Machine-learning estimates, not calculations

At the ML-predicted r²SCAN level, P migration by the interstitial mechanism in SiC (space group F-43m) (3C, charge 0) shows a migration barrier of 1.53 eV.
At the surrogate HSE level, migration of the vanadium interstitial in cuprite Cu2O (space group #224) (net charge +4) shows a migration barrier of 0.95 eV.